Estimated by a model fitted to DFT

- Ti₆O(0001) deposited on ScPd₃(111): surrogate r2SCAN+rVV10 work of separation 4.5 J/m²
- LaRu₂(100) deposited on TbN(100): surrogate r2SCAN+rVV10 (remark: this method failed a lab check: work of separation) work of separation 2.2 J/m²
- CaTiO₃(010) deposited on SrAgP(10-10): surrogate r2SCAN+rVV10 work of separation 0.7 J/m²
- W(110) in contact with C49-structured ZrSi₂(001): surrogate r2SCAN+rVV10 (remark: this method has passed no lab check, and failed one on pairs that react) work of separation 4.1 J/m²
- Pn-3m SiC2N4(110) on Imma Ca3GeO(121): surrogate r2SCAN+rVV10 work of separation 1.3 J/m²
- Cmcm SrSn(001) on Im-3 IrAs3(110): surrogate r2SCAN+rVV10 (remark: this method failed a lab check: work of separation) work of separation 1.5 J/m²
- Pnma Ni2Si(001) on P212121 ZnO2H2(001): surrogate r2SCAN+rVV10 (remark: this method failed a lab check: work of separation) work of separation 1.5 J/m²
- ScNi₂(100) deposited on InSb(100): surrogate r2SCAN+rVV10 (remark: this method failed a lab check: work of separation) work of separation 2.7 J/m²
- NbAu₂(11-20) deposited on PtSe₂(0001): surrogate r2SCAN+rVV10 work of separation 1.3 J/m²
- Pt₂Si(112) deposited on LaSn₃(110): surrogate r2SCAN+rVV10 work of separation 2.3 J/m²
- Fm-3m Ag(110) on P-3m1 Li2CeP2(0001): surrogate r2SCAN+rVV10 (remark: this method failed a lab check: work of separation) work of separation 1 J/m²
- CoAl(110) deposited on KNbO₃(010): surrogate r2SCAN+rVV10 (remark: this method failed a lab check: work of separation) work of separation 1.1 J/m²
- Pnnm CuSe2(001) on Fm-3m PtSn2(111): surrogate r2SCAN+rVV10 work of separation 1.1 J/m²
- NaMgAs(001) deposited on CaSe(100): surrogate r2SCAN+rVV10 work of separation 0.7 J/m²
- P-6m2 ZrTe(11-20) on P4/mmm TaRu(101): surrogate r2SCAN+rVV10 work of separation 2.4 J/m²
- CoSn₂(100) deposited on CoGe₂(110): surrogate r2SCAN+rVV10 work of separation 2.5 J/m²
- P4/nmm BiOF(001) on F-43m GaP(110): surrogate r2SCAN+rVV10 work of separation 0.6 J/m²
- Au(100) deposited on InGaZnO₄(11-20): surrogate r2SCAN+rVV10 (remark: this method failed a lab check: work of separation) work of separation 1.1 J/m²
- Ti₂O(01-11) deposited on Cr(110): surrogate r2SCAN+rVV10 work of separation 3.1 J/m²
- TiSi₂(021) (Cmcm) deposited on TlErS₂(0001): surrogate r2SCAN+rVV10 (remark: this method failed a lab check: work of separation) work of separation 0.4 J/m²
- F-43m DyNiSb(100) on F-43m AlSb(100): surrogate r2SCAN+rVV10 work of separation 2.3 J/m²
- GaGeTe(0001) deposited on Na₂S(111): surrogate r2SCAN+rVV10 work of separation 0.2 J/m²
- Mo(110) in contact with Si₃N₄(10−10) (β-silicon nitride type): surrogate r2SCAN+rVV10 (remark: this method failed its lab check) work of separation 3.3 J/m²
- P-6m2 NbN(10-11) on Pna21 BiInO3(100): surrogate r2SCAN+rVV10 (remark: this method failed a lab check: work of separation) work of separation 3.1 J/m²